Neural-network predictions for possibly hypothetical materials (not simulated directly):

ML-r2SCAN run on orthorhombic LaMgScSe4 in Pnma finished: electronic permittivity by r2SCAN = 7.12
ML-r2SCAN run on AcLaCd2Sb2O2 in P4/nmm finished: electronic permittivity by r2SCAN = 10.2
ML-r2SCAN0 run on monoclinic Al2LaO10Pu2Sb in Cm finished: electronic permittivity = 4.14
ML-HSE06 run on trigonal LaNbO4 in P3221 finished: electronic permittivity = 3.92
ML-HSE06 run on monoclinic Al2N4Sr3 in C2/c finished: electronic permittivity = 4.90
ML-r2SCAN run on tetragonal AlLi5P4Zn2 in I-42m finished: electronic permittivity by r2SCAN = 7.66
ML-HSE06 run on trigonal Ba2SnTe3 in P-3m1 finished: electronic permittivity = 8.1
ML-HSE06, on the structure from r2SCAN run on monoclinic Hf2NiO5 in C2/c finished: electronic permittivity = 4.22
ML-r2SCAN run on triclinic C36H29N3O8 in P1 finished: electronic permittivity by r2SCAN = 3.00
ML-HSE06 run on orthorhombic BaO2Zn in Pna21 finished: electronic permittivity = 3.59
ML-r2SCAN+U and HSE06 run on cubic BF6MoTl2 in Fm-3m finished: electronic permittivity = 3.03
ML-HSE06 run on Cd9Cu2SiTe3Se9 in Cm finished: electronic permittivity = 6.85